# Predictions of a model fitted to DFT for known or invented materials

When an osmium-on-fluorine antisite (Os_F) in F6Fr2Os (space group P-3m1, trigonal) is calculated with ML-r2SCAN with HSE06 band edges (remark: further charges may be stable), the charge-state transition level (-1/0) referenced to the VBM is 2.42 eV.

We ran ML-r2SCAN+rVV10 on Cd2HgTe5 (space group Pnma, orthorhombic) and found that its electron band mass is 0.31 m_0.

We ran ML-r2SCAN on crystalline Hf3NbN4 deposited on a-HfO2, with 2 O/nm² at the interface (remark: a learned potential made the glass; this method failed a lab check) and found that its WF_eff is 3.76 eV.

We ran ML-r2SCAN on In2O10Sr3Zr2 (space group Cmm2, orthorhombic) and found that its E_form is -2.98 eV/atom.

When amorphous boron aluminum oxynitride (Al/(B+Al) = 0.35, N/(N+O) = 0.5) is calculated with ML-r2SCAN with HSE06's shift (remark: a learned potential made the glass; this method failed a lab check), the estimated optical gap E_opt from Tauc extrapolation is 4.89 eV.

We ran ML-r2SCAN with HSE06 band edges on N on O's site in K2BaO2 (space group Pbcn) (remark: further charges may be stable) and found that its charge-state transition level (-1/0) referenced to the VBM is 2.60 eV.

When amorphous Ca40Hf38Al22 oxynitride with 6% N is calculated with ML-r2SCAN with HSE06's shift (remark: a learned potential made the glass; this method failed a lab check), the estimated optical gap E_opt from Tauc extrapolation is 4.81 eV.

We ran ML-r2SCAN on the neutral nitrogen vacancy (V_N) in AlLa2NY (space group P4/mmm, tetragonal) (under nitrogen-rich conditions) and found that its ΔEf is 4.08 eV.

We ran an ML model of a dielectric-dependent hybrid+SOC on the junction between SrxPb1−xSnO3 (x = 0.5) and BaxPb1−xTiO3 (x = 0.5), coherently strained to (001)-oriented La0.5Bi0.5In0.5Y0.5O3 (remark: this method failed a lab check) and found that its VBO (Sr0.5Pb0.5SnO3 relative to Ba0.5Pb0.5TiO3) is -0.33 eV.

We ran ML-r2SCAN with HSE06 band edges on interstitial oxygen (O_i) in Cd3IrO6 (space group P2/c, monoclinic) (growth conditions most conducive to defect formation) (remark: further charges may be stable) and found that its defect formation energy with EF halfway between the VBM and CBM is 2.38 eV.

When Au3Ni2Y (space group Imm2, orthorhombic) is calculated with ML-r2SCAN, the estimated energy gap is 0.00 eV.

We ran ML-r2SCAN+rVV10 on Ca2Cl9K2NaSr (space group Pnma, orthorhombic) and found that its estimated energy gap is 5.98 eV.